{"formula": "orthorhombic LaCo2PN", "sg": "Cmcm", "xc": "ML-r2SCAN meta-GGA", "fraction of incident sunlight absorbed by an opaque specimen [%]": 49.2}
{"formula": "orthorhombic BaSc3Zn5Ni4Sb2", "sg": "Pmm2", "xc": "ML-r2SCAN meta-GGA", "fraction of incident sunlight absorbed by an opaque specimen [%]": 44.9}
{"formula": "tetragonal Y3Mg3Zn8", "sg": "P4mm", "xc": "ML-r2SCAN meta-GGA", "fraction of incident sunlight absorbed by an opaque specimen [%]": 33.4}
{"formula": "orthorhombic Ca3Mn9SiNi2W5", "sg": "Immm", "xc": "ML-r2SCAN meta-GGA", "fraction of incident sunlight absorbed by an opaque specimen [%]": 45.0}
{"formula": "Rh3Cu5", "sg": "Cmmm", "xc": "ML-r2SCAN meta-GGA", "fraction of incident sunlight absorbed by an opaque specimen [%]": 28.4}
{"formula": "orthorhombic Ir12As3Si", "sg": "Pmmm", "xc": "ML-r2SCAN meta-GGA", "fraction of incident sunlight absorbed by an opaque specimen [%]": 41.6}
{"formula": "trigonal Sr2InGe6", "sg": "P-3m1", "xc": "ML-r2SCAN meta-GGA", "fraction of incident sunlight absorbed by an opaque specimen [%]": 44.7}
{"formula": "Sc3Ge4Ir2Pd2", "sg": "Immm", "xc": "ML-r2SCAN meta-GGA", "fraction of incident sunlight absorbed by an opaque specimen [%]": 49.6}
{"formula": "La2Ga4IrV", "sg": "Pmm2", "xc": "ML-r2SCAN meta-GGA", "fraction of incident sunlight absorbed by an opaque specimen [%]": 44.7}
{"formula": "hexagonal Si3Mg3Rh2Ta", "sg": "P-62m", "xc": "ML-r2SCAN meta-GGA", "fraction of incident sunlight absorbed by an opaque specimen [%]": 46.8}
{"formula": "La2PdSi8", "sg": "P4/mmm", "xc": "ML-r2SCAN meta-GGA", "fraction of incident sunlight absorbed by an opaque specimen [%]": 33.2}
{"formula": "Rh2NbPd9", "sg": "P4/mmm", "xc": "ML-r2SCAN meta-GGA", "fraction of incident sunlight absorbed by an opaque specimen [%]": 29.9}
{"formula": "Y12B5Sn", "sg": "Immm", "xc": "ML-r2SCAN meta-GGA", "fraction of incident sunlight absorbed by an opaque specimen [%]": 48.4}
{"formula": "Ca3Ni2Ir7", "sg": "R-3m", "xc": "ML-r2SCAN meta-GGA", "fraction of incident sunlight absorbed by an opaque specimen [%]": 32.1}
{"formula": "monoclinic Li2CoGe2", "sg": "C2/m", "xc": "ML-r2SCAN meta-GGA", "fraction of incident sunlight absorbed by an opaque specimen [%]": 49.8}
{"formula": "Ca2Mn4ZnSi3", "sg": "P-4m2", "xc": "ML-r2SCAN meta-GGA", "fraction of incident sunlight absorbed by an opaque specimen [%]": 51.0}
{"formula": "orthorhombic Eu2O2(SiN2)", "sg": "I2_12_12_1", "xc": "ML-r2SCAN meta-GGA", "fraction of incident sunlight absorbed by an opaque specimen [%]": 83.7}
{"formula": "tetragonal LaNiAlSnAs", "sg": "P4/nmm", "xc": "ML-r2SCAN meta-GGA", "fraction of incident sunlight absorbed by an opaque specimen [%]": 47.0}
{"formula": "tetragonal TaRu4Cu2Ga", "sg": "P4/mmm", "xc": "ML-r2SCAN meta-GGA", "fraction of incident sunlight absorbed by an opaque specimen [%]": 38.0}
{"formula": "hexagonal Ba2Sc3Zn3Sn3Au8", "sg": "P6/mmm", "xc": "ML-r2SCAN meta-GGA", "fraction of incident sunlight absorbed by an opaque specimen [%]": 41.5}
{"formula": "monoclinic Pr6MgCo2", "sg": "C2/m", "xc": "ML-r2SCAN meta-GGA", "fraction of incident sunlight absorbed by an opaque specimen [%]": 38.5}
{"formula": "tetragonal La2Ga7Sn", "sg": "P-4m2", "xc": "ML-r2SCAN meta-GGA", "fraction of incident sunlight absorbed by an opaque specimen [%]": 33.1}
{"formula": "Sr2Sc4Zn2CdSn3", "sg": "Cm", "xc": "ML-r2SCAN meta-GGA", "fraction of incident sunlight absorbed by an opaque specimen [%]": 50.2}
{"formula": "orthorhombic ZnGe", "sg": "Pnma", "xc": "ML-r2SCAN meta-GGA", "fraction of incident sunlight absorbed by an opaque specimen [%]": 39.0}